Surrogate-model predictions for known or invented materials

[ML-r2SCAN meta-GGA] Ag3Si on amorphous ZrO2 (remark: a learned potential made the glass; this method failed a lab check): effective work function = 4.07 eV
[ML-r2SCAN meta-GGA] Al2O3 with a largely disordered Pb3Mn overlayer, with 4.5 interfacial O atoms per nm² (remark: a learned potential made the glass; this method failed a lab check): effective work function = 4.74 eV
[ML-r2SCAN meta-GGA] HfO2 with an AlSi overlayer (remark: a learned potential made the glass; this method failed a lab check): effective work function = 3.45 eV
[ML-r2SCAN meta-GGA] crystalline MoZrC2 on amorphous Al2O3 (remark: a learned potential made the glass; this method failed a lab check): effective work function = 3.96 eV
[ML-r2SCAN meta-GGA] SiO2 with a CoAu overlayer (remark: a learned potential made the glass; this method failed a lab check): effective work function = 4.64 eV
[ML-r2SCAN meta-GGA] HfO2 with a crystalline Lu overlayer, with 2 interfacial O atoms per nm² (remark: a learned potential made the glass; this method failed a lab check): effective work function = 3.39 eV
[ML-r2SCAN meta-GGA] ZrO2 with a Ti3Ru overlayer (remark: a learned potential made the glass; this method failed a lab check): effective work function = 3.76 eV
[ML-r2SCAN meta-GGA] HfO2 with a crystalline Hf3WC4 overlayer (remark: a learned potential made the glass; this method failed a lab check): effective work function = 3.96 eV